{"compound": "CdF2(110) [Fm-3m] on InNbO4(010) [P2/c]", "method": "ML-r²SCAN+rVV10 with HSE06 band edges", "conduction band discontinuity ΔEc (positive if higher in CdF2) [eV]": -1.3}
{"compound": "PtSi(101) [Pnma]/KNbO3(010) [Amm2] interface", "method": "ML-r²SCAN+rVV10", "interface dipole Δ [eV]": 1.0}
{"compound": "Ce3Cu4Sn4", "space_group": "Immm", "method": "ML-r2SCAN meta-GGA", "density of states at the Fermi energy including spin-orbit interaction [per eV per atom]": 0.51}
{"compound": "Cmc21 Ge2ON2(110) on R-3m AgInO2(01-12)", "method": "ML-r²SCAN+rVV10", "interface dipole Δ [eV]": 0.7}
{"compound": "AgMnTe3Y", "space_group": "Cmcm", "system": "at 300 K", "method": "ML-r²SCAN+rVV10", "thermal diffusivity of the lattice [mm²/s]": 0.7}
{"compound": "Ga4MnNiRuSc", "space_group": "Amm2", "method": "ML-r2SCAN meta-GGA", "Fermi-level density of states [per eV per atom]": 0.37}
{"compound": "Cs3InP2", "space_group": "P21/c", "method": "ML-r²SCAN+rVV10", "cohesive energy [eV per atom]": 2.5}
{"compound": "ZrTi4SbPtRh6", "space_group": "P6/m", "method": "ML-r2SCAN meta-GGA", "ratio of absorption cross-section to particle volume for a small sphere suspended in water at wavelengths of 400 to 700 nm [μm²/μm³]": 9.0}
{"compound": "lanthanum fluoride", "space_group": "Cmcm", "method": "ML-r2SCAN meta-GGA", "average ħω_LO [meV]": 49}
{"compound": "Cd0.875Zn0.125Se/Mg0.625Cd0.375Se heterojunction grown on GaAs0.8125Sb0.1875(001)", "method": "ML-HSE06 + SOC", "estimated band gap Eg of Cd0.375Mg0.625Se [eV]": 2.5}
{"compound": "As4CdGe2Mg", "space_group": "I-4", "method": "ML-r2SCAN meta-GGA", "minimum lattice thermal conductivity [W m⁻¹ K⁻¹]": 0.62}
{"compound": "AgScSrS3", "space_group": "Cmcm", "method": "ML-r²SCAN + SOC", "conduction band spin splitting parameter αc [eV Å]": 0.000}
{"compound": "Al2Ba2Cu2SiTe8", "space_group": "I-42m", "method": "ML-HSE06+D3", "estimated minimum direct band gap [eV]": 1.5}
{"compound": "BiGe10Y", "space_group": "R-3m", "method": "ML-r2SCAN meta-GGA", "hydrostatic bulk modulus [GPa]": 63}
{"compound": "In2Ti3V", "space_group": "P-3m1", "method": "ML-r2SCAN meta-GGA", "magnon bandwidth W [meV]": 339}
{"compound": "LaSi2O4P", "space_group": "P4/mmm", "method": "ML-r2SCAN meta-GGA", "Debye temperature from the first moment of the phonon density of states [K]": 802}
{"compound": "Pd2Sb2Sn", "space_group": "I4/mmm", "method": "ML-r²SCAN+rVV10", "spectral extent of optical hyperbolicity [eV]": 0.00}
{"compound": "C6H6N4Mn4", "space_group": "P321", "method": "ML-r²SCAN+rVV10", "mean atomic volume [Å3/atom]": 10.2}
{"compound": "LaPt8Th3", "space_group": "I4/mmm", "method": "ML-r2SCAN meta-GGA", "reflectance at 550 nm [%]": 50}
{"compound": "AlO2Zr", "space_group": "R-3m", "method": "ML-r2SCAN meta-GGA", "lowest bare plasma energy over all polarisations [eV]": 1.1}
{"compound": "CuHg2InS4", "space_group": "I-4", "method": "ML-r2SCAN meta-GGA", "vl [km/s]": 3.9}
{"compound": "CaCsI4Rb", "space_group": "I4mm", "method": "ML-r²SCAN+rVV10", "energy separation between the two highest valence bands [eV]": 0.00}
{"compound": "F15HoZr3", "space_group": "R3m", "method": "ML-r²SCAN shifted to the HSE06 gap", "refractive index at 589 nm (E ⊥ c)": 1.5}
{"compound": "P2S6Sr2", "space_group": "P21/c", "system": "N atom occupying a S lattice site, in the growth that favours it most", "method": "ML-r²SCAN with HSE06 band edges", "remark": "further charges may be stable", "defect formation energy ΔHD,q (q = 0, EF = EV) [eV]": 2.5}